- HfZr2Co3 in P4/mmm: ML-r²SCAN lowest plasma frequency ωp 4.12 eV
- B2 LiCl: ML-HSE refractive index n 1.69
- MgPt4Ga3 in P-6m2, #187: ML-r²SCAN mean atomic volume 16.1 Å3/atom
- Ca3Ge2O5(OH)4 in P31m, #157: ML-r²SCAN+rVV10 and r²SCAN maximum shear piezoelectric coefficient d 8.0 pC/N